amorphous Ga39Te12Se41S8
functional: ML-r²SCAN with HSE06's shift
remark: a learned potential made the glass; this method failed a lab check
predicted Tauc gap: 1.49 eV

amorphous SiSbSe (atomic ratio Si:Sb:Se = 14:10:76)
functional: ML-r²SCAN with HSE06's shift
remark: a learned potential made the glass; this method failed a lab check
predicted Tauc gap: 1.57 eV

amorphous La93Co7 oxide
functional: ML-r²SCAN with HSE06's shift
remark: a learned potential made the glass; this method failed a lab check
predicted Tauc gap: 4.35 eV

amorphous Ta<sub>19.5</sub>Si<sub>10.5</sub>O<sub>69.9</sub>
functional: ML-r²SCAN with HSE06's shift
remark: a learned potential made the glass; this method failed a lab check
predicted Tauc gap: 4.93 eV

amorphous B<sub>30.4</sub>Bi<sub>9.6</sub>O<sub>60</sub>
functional: ML-r²SCAN with HSE06's shift
remark: a learned potential made the glass; this method failed a lab check
predicted Tauc gap: 4.64 eV

amorphous Ti<sub>30.93</sub>Sr<sub>3.09</sub>Zr<sub>0.34</sub>O<sub>65.64</sub>
functional: ML-r²SCAN with HSE06's shift
remark: a learned potential made the glass; this method failed a lab check
predicted Tauc gap: 4.07 eV

amorphous Hf–Bi–Al–O–N (29.6 at.% Hf, 6.4 at.% Bi, 4 at.% Al, 30 at.% O and 30 at.% N)
functional: ML-r²SCAN with HSE06's shift
remark: a learned potential made the glass; this method failed a lab check
predicted Tauc gap: 2.98 eV

amorphous Si43P32B25 oxynitride with 90% N
functional: ML-r²SCAN with HSE06's shift
remark: a learned potential made the glass; this method failed a lab check
predicted Tauc gap: 4.37 eV

amorphous Hf87Ni13 oxynitride with 16% N
functional: ML-r²SCAN with HSE06's shift
remark: a learned potential made the glass; this method failed a lab check
predicted Tauc gap: 3.91 eV

amorphous La22As19S59
functional: ML-r²SCAN with HSE06's shift
remark: a learned potential made the glass; this method failed a lab check
predicted Tauc gap: 2.44 eV

amorphous SnGeSb (atomic ratio Sn:Ge:Sb = 7:22:71)
functional: ML-r²SCAN with HSE06's shift
remark: a learned potential made the glass; this method failed a lab check
predicted Tauc gap: 0.27 eV

amorphous Al<sub>25.7</sub>Na<sub>17.4</sub>P<sub>2.8</sub>O<sub>54.1</sub>
functional: ML-r²SCAN with HSE06's shift
remark: a learned potential made the glass; this method failed a lab check
predicted Tauc gap: 5.12 eV

amorphous B<sub>25.2</sub>Al<sub>11.4</sub>Si<sub>2.8</sub>O<sub>60.6</sub>
functional: ML-r²SCAN with HSE06's shift
remark: a learned potential made the glass; this method failed a lab check
predicted Tauc gap: 7.22 eV

amorphous Zr55Al25Si20 oxide
functional: ML-r²SCAN with HSE06's shift
remark: a learned potential made the glass; this method failed a lab check
predicted Tauc gap: 5.39 eV

amorphous Li<sub>29.9</sub>Ba<sub>27.6</sub>O<sub>42.5</sub>
functional: ML-r²SCAN with HSE06's shift
remark: a learned potential made the glass; this method failed a lab check
predicted Tauc gap: 3.81 eV

amorphous NbGe<sub>2</sub>Te<sub>3</sub>S<sub>4</sub>
functional: ML-r²SCAN with HSE06's shift
remark: a learned potential made the glass; this method failed a lab check
predicted Tauc gap: 0.98 eV

amorphous GeAsSe (atomic ratio Ge:As:Se = 6:40:54)
functional: ML-r²SCAN with HSE06's shift
remark: a learned potential made the glass; this method failed a lab check
predicted Tauc gap: 1.54 eV

amorphous Te<sub>13.6</sub>Nb<sub>7.4</sub>Bi<sub>6.5</sub>Ta<sub>4.9</sub>O<sub>67.6</sub>
functional: ML-r²SCAN with HSE06's shift
remark: a learned potential made the glass; this method failed a lab check
predicted Tauc gap: 3.74 eV

amorphous GeSe (atomic ratio Ge:Se = 19:81)
functional: ML-r²SCAN with HSE06's shift
remark: a learned potential made the glass; this method failed a lab check
predicted Tauc gap: 1.72 eV

amorphous Hf46K22Sn21Ca11 oxide
functional: ML-r²SCAN with HSE06's shift
remark: a learned potential made the glass; this method failed a lab check
predicted Tauc gap: 4.54 eV

amorphous Zr<sub>23.4</sub>Hf<sub>6.8</sub>La<sub>3.7</sub>O<sub>66</sub>
functional: ML-r²SCAN with HSE06's shift
remark: a learned potential made the glass; this method failed a lab check
predicted Tauc gap: 5.17 eV

amorphous In<sub>19.1</sub>Sn<sub>11.9</sub>Si<sub>3.6</sub>W<sub>1.4</sub>O<sub>64</sub>
functional: ML-r²SCAN with HSE06's shift
remark: a learned potential made the glass; this method failed a lab check
predicted Tauc gap: 2.69 eV

amorphous GeTeSe (atomic ratio Ge:Te:Se = 48:37:15)
functional: ML-r²SCAN with HSE06's shift
remark: a learned potential made the glass; this method failed a lab check
predicted Tauc gap: 0.44 eV

amorphous Si<sub>21.6</sub>P<sub>6.3</sub>Al<sub>5.3</sub>O<sub>66.8</sub>
functional: ML-r²SCAN with HSE06's shift
remark: a learned potential made the glass; this method failed a lab check
predicted Tauc gap: 7.43 eV

amorphous Ge19Sb14S67
functional: ML-r²SCAN with HSE06's shift
remark: a learned potential made the glass; this method failed a lab check
predicted Tauc gap: 2.32 eV

amorphous Sb54Si7Te34Se5
functional: ML-r²SCAN with HSE06's shift
remark: a learned potential made the glass; this method failed a lab check
predicted Tauc gap: 0.46 eV

amorphous La<sub>27.7</sub>Si<sub>10.2</sub>O<sub>62</sub>
functional: ML-r²SCAN with HSE06's shift
remark: a learned potential made the glass; this method failed a lab check
predicted Tauc gap: 5.51 eV

amorphous Si–W–O–N (22.6 at.% Si, 10.6 at.% W, 46.1 at.% O and 20.7 at.% N)
functional: ML-r²SCAN with HSE06's shift
remark: a learned potential made the glass; this method failed a lab check
predicted Tauc gap: 3.62 eV

amorphous Hf<sub>19.5</sub>B<sub>10.8</sub>Al<sub>5.8</sub>O<sub>63.9</sub>
functional: ML-r²SCAN with HSE06's shift
remark: a learned potential made the glass; this method failed a lab check
predicted Tauc gap: 5.79 eV

amorphous Hf<sub>30.6</sub>Sr<sub>4.2</sub>O<sub>65.3</sub>
functional: ML-r²SCAN with HSE06's shift
remark: a learned potential made the glass; this method failed a lab check
predicted Tauc gap: 5.52 eV

amorphous Si78Nb22 oxide
functional: ML-r²SCAN with HSE06's shift
remark: a learned potential made the glass; this method failed a lab check
predicted Tauc gap: 4.97 eV

amorphous ZrSnTe (atomic ratio Zr:Sn:Te = 31:9:60)
functional: ML-r²SCAN with HSE06's shift
remark: a learned potential made the glass; this method failed a lab check
predicted Tauc gap: 1.23 eV